Estimates, from a fitted model

# ML-estimated mean atomic volume [Å³]
STePb, 28.4
K₂Ru₀.₀₃Os₀.₉₇Br₆, 30.7
K(MnP)2, 20.7
SiAg6P6S7O17, 16.22
TbP3C3NFO13 (Cc), 15.01
Cu6Hg3Sb12As4, 24.6
Zr6SbPbO14 (P-1), 12.75
La₃MgBi₅, 30.5
KAlAs₂H₂O₆, 12.91
Rb₂Se₁₉Mo₁₅, 22.5
La1.2Sr2.55Ba0.15IrO7.35, 14.67
LiMnH0.96Ag0.04SO5, 10.64
CsGa(MoO₄)₂, 18.23
YbFeNbS₆, 19.68
Na₂V₃Bi₄O₁₂, 13.43
Co₃Te₂H₁₂Se₃O₂₂, 10.70
Pr2N7As4, 14.58
SmV₂, 19.54
Al0.75In0.25Pt, 15.36
RbH₃C₃SAs₂O₃, 15.53
Ba2Cu2Ni(TeO)2, 20.2
Li₂P₇H₂₇B₉ (P-1, triclinic), 10.87
ZnH4(ClO)2, 13.41
Cs₄MnNi₂O₆, 20.8